## Au3 I14 K6 (No. 1)
ML-r2SCAN+U+rVV10 results
effective mass of a hole (m*_h): 2.91 mₑ

## Tl2Cr3Sb3Se4O24 (P63)
ML-r2SCAN+rVV10 results
effective mass of a hole (m*_h): 19.1 mₑ

## F8 Ta1 Y1 (No. 4)
ML-r2SCAN+rVV10 results
effective mass of a hole (m*_h): 25.0 mₑ

## Cu2 I2 O4 Sr3 (No. 139)
ML-r2SCAN+rVV10 results
effective mass of a hole (m*_h): 0.53 mₑ

## K4(P2S6)3 (P21/c)
ML-r2SCAN+rVV10 results
effective mass of a hole (m*_h): 3.8 mₑ

## Sr2AsCrO5 (Pnma)
ML-r2SCAN+U results
effective mass of a hole (m*_h): 4.4 mₑ

## Cl2 Cs1 H1 Ni1 (No. 145)
ML-r2SCAN+rVV10 results
effective mass of a hole (m*_h): 7.5 mₑ

## Au2 Cd1 Mn2 O7 (No. 141)
ML-r2SCAN+U results
effective mass of a hole (m*_h): 2.55 mₑ

## gamma-orthorhombic B
ML-DFT-r2SCAN results
effective mass of a hole (m*_h): 0.75 mₑ

## C₁₄H₁₂BF₂BrSe₂ (No. 9)
ML-r2SCAN+rVV10 results
effective mass of a hole (m*_h): 6.0 mₑ

## As2 Cr3 O8 (No. 14)
ML-r2SCAN+U results
effective mass of a hole (m*_h): 18.1 mₑ

## Ga4 Li2 O7 (No. 14)
ML-r2SCAN+rVV10, averaged at 300 K results
average hole effective mass: 4.8 mₑ

## F10 Se2 Sr1 (No. 15)
ML-r2SCAN+rVV10, averaged at 300 K results
average hole effective mass: 5.5 mₑ

## Mn1 O6 Sr2 Ti1 (No. 225)
ML-r2SCAN+U results
effective mass of a hole (m*_h): 1.80 mₑ

## Br2 Cs2 I4 Te1 (No. 12)
ML-r2SCAN+rVV10 results
effective mass of a hole (m*_h): 1.08 mₑ

## Bi1 K2 Na2 O6 (No. 12)
ML-DFT-r2SCAN results
effective mass of a hole (m*_h): 10.8 mₑ

## S3 Si1 Ta1 (No. 148)
ML-r2SCAN+rVV10 results
effective mass of a hole (m*_h): 1.45 mₑ

## Pt3TeO8 (P63mc)
ML-DFT-r2SCAN results
effective mass of a hole (m*_h): 2.66 mₑ

## Ca2 O18 P6 Sr1 (No. 43)
ML-DFT-r2SCAN results
effective mass of a hole (m*_h): 19.9 mₑ

## Br4 Cl2 K2 Ti1 (No. 12)
ML-r2SCAN+rVV10 results
effective mass of a hole (m*_h): 1.53 mₑ

## Sn1 Sr2 Te3 (No. 164)
ML-r2SCAN+rVV10 results
effective mass of a hole (m*_h): 0.68 mₑ

## Br19 Ge3 Li6 Tl1 (No. 60)
ML-r2SCAN+rVV10 results
effective mass of a hole (m*_h): 4.1 mₑ

## As1 Ba3 H1 N2 O2 (No. 62), carriers: holes
ML-HSE06 with spin-orbit coupling where it matters, averaged at 300 K, over all directions results
avg. m_h* at the HSE06 level: 2.52 mₑ

## C5H3AgBrNO3P (C2/c)
ML-r2SCAN+rVV10 results
effective mass of a hole (m*_h): 5.2 mₑ

## B1 Ba1 F4 H4 O4 Rb1 Zn1 (No. 82)
ML-DFT-r2SCAN results
effective mass of a hole (m*_h): 10.4 mₑ

## K3 Rb12 Se8 Tl1 (No. 160)
ML-r2SCAN+rVV10 results
effective mass of a hole (m*_h): 9.9 mₑ

## Ni1 S3 Sc1 Y1 (No. 63)
ML-DFT-r2SCAN results
effective mass of a hole (m*_h): 0.87 mₑ

## K18 Pb2 S12 Sn1 (No. 121)
ML-r2SCAN+rVV10 results
effective mass of a hole (m*_h): 5.9 mₑ

## Cs2 F3 Na1 (No. 221)
ML-DFT-r2SCAN results
effective mass of a hole (m*_h): 3.5 mₑ

## Sn4SI6 (C2/m)
ML-r2SCAN+rVV10 results
effective mass of a hole (m*_h): 0.79 mₑ

## Cs2 K2 O7 P2 (No. 12)
ML-DFT-r2SCAN results
effective mass of a hole (m*_h): 10.9 mₑ

## ordered FrBa₁.₅Ca₀.₅Nb₃O₁₀ (No. 123)
ML-DFT-r2SCAN results
effective mass of a hole (m*_h): 2.93 mₑ